# Surrogate-model predictions for real and hypothetical materials (not calculations)

With an ML model of a learned potential, we obtain for Ga–As–S glass (12 at.% Ga, 42 at.% As and 46 at.% S) a density (d) of 3.52 g cm⁻³.
Calculations on Ga–Ge–Te–S glass (8 at.% Ga, 32 at.% Ge, 34 at.% Te and 26 at.% S) with an ML model of a learned potential yield a density (d) of 4.53 g cm⁻³.
Calculations on Ge–As–Sb–Te–S glass (9 at.% Ge, 15 at.% As, 19 at.% Sb, 14 at.% Te and 43 at.% S) with an ML model of a learned potential yield a density (d) of 4.06 g cm⁻³.
With an ML model of a learned potential, we obtain for Si–Te–Se glass (7 at.% Si, 86 at.% Te and 7 at.% Se) a density (d) of 5.43 g cm⁻³.
Calculations on amorphous Ge18Si16Ga9Se57 with an ML model of a learned potential yield a density (d) of 4.03 g cm⁻³.
Calculations on La₀.₃₁Ta₀.₂₉Si₀.₂₃Al₀.₁₇Ox glass with an ML model of a learned potential yield a density (d) of 5.51 g cm⁻³.
Calculations on Si-La-Ta-O-N glass (cation ratio Si:La:Ta = 43:37:20, N/(N+O) = 0.18) with an ML model of a learned potential yield a density (d) of 5.34 g cm⁻³.
Calculations on amorphous Al96Y4 oxynitride with 10% N with an ML model of a learned potential yield a density (d) of 3.08 g cm⁻³.
With an ML model of a learned potential, we obtain for amorphous Sc57Ga20Mg15Ti8 oxide a density (d) of 3.91 g cm⁻³.
With an ML model of a learned potential, we obtain for Si-Sc-O-N glass (cation ratio Si:Sc = 98:2, N/(N+O) = 0.09) a density (d) of 2.31 g cm⁻³.
With an ML model of a learned potential, we obtain for La-Ta-Si-O-N glass (cation ratio La:Ta:Si = 40:33:27, N/(N+O) = 0.2) a density (d) of 6.09 g cm⁻³.
With an ML model of a learned potential, we obtain for amorphous Ga53La33Si14 oxide a density (d) of 4.78 g cm⁻³.
Calculations on amorphous Al83Ta17 oxide with an ML model of a learned potential yield a density (d) of 4.14 g cm⁻³.
With an ML model of a learned potential, we obtain for Ge–As–Sb–Te glass (38 at.% Ge, 9 at.% As, 15 at.% Sb and 38 at.% Te) a density (d) of 5.48 g cm⁻³.
With an ML model of a learned potential, we obtain for Si-La-Ti-O-N glass (cation ratio Si:La:Ti = 64:31:5, N/(N+O) = 0.25) a density (d) of 4.01 g cm⁻³.
Calculations on amorphous Al52Si38Ti10 oxynitride with 32% N with an ML model of a learned potential yield a density (d) of 2.90 g cm⁻³.
With an ML model of a learned potential, we obtain for amorphous Ge19Sb10Te71 a density (d) of 5.57 g cm⁻³.
With an ML model of a learned potential, we obtain for amorphous As29Al14Sb6S51 a density (d) of 3.23 g cm⁻³.
Calculations on Ga–As–Se–S glass (9 at.% Ga, 55 at.% As, 7 at.% Se and 29 at.% S) with an ML model of a learned potential yield a density (d) of 3.94 g cm⁻³.
With an ML model of a learned potential, we obtain for amorphous Mg55Si45 oxynitride with 24% N a density (d) of 2.79 g cm⁻³.
With an ML model of a learned potential, we obtain for Sr-Si-Sc-Ta-O-N glass (cation ratio Sr:Si:Sc:Ta = 39:33:23:5, N/(N+O) = 0.34) a density (d) of 4.05 g cm⁻³.
Calculations on amorphous Si61Y27Ti12 oxide with an ML model of a learned potential yield a density (d) of 3.16 g cm⁻³.
With an ML model of a learned potential, we obtain for amorphous Al55Ge29Y16 oxynitride with 5% N a density (d) of 3.65 g cm⁻³.
Calculations on Si-Ta-O-N glass (cation ratio Si:Ta = 90:10, N/(N+O) = 0.37) with an ML model of a learned potential yield a density (d) of 3.23 g cm⁻³.
Calculations on La-Si-O-N glass (cation ratio La:Si = 85:15, N/(N+O) = 0.24) with an ML model of a learned potential yield a density (d) of 5.69 g cm⁻³.
Calculations on Si₀.₇₂Al₀.₁₈Ta₀.₁Ox glass with an ML model of a learned potential yield a density (d) of 2.74 g cm⁻³.
Calculations on Ge–Te–Se glass (13 at.% Ge, 67 at.% Te and 20 at.% Se) with an ML model of a learned potential yield a density (d) of 5.23 g cm⁻³.
With an ML model of a learned potential, we obtain for Si₀.₄₇Y₀.₂₇Sc₀.₂₁Ti₀.₀₅Ox glass a density (d) of 3.47 g cm⁻³.
Calculations on Ge–Te glass (68 at.% Ge and 32 at.% Te) with an ML model of a learned potential yield a density (d) of 5.18 g cm⁻³.
With an ML model of a learned potential, we obtain for Mg₀.₅₄Si₀.₄₆Ox glass a density (d) of 2.66 g cm⁻³.
With an ML model of a learned potential, we obtain for amorphous Ge56Sn36Y8 oxide a density (d) of 4.06 g cm⁻³.
Calculations on amorphous As56Mg31Ta13 oxide with an ML model of a learned potential yield a density (d) of 4.21 g cm⁻³.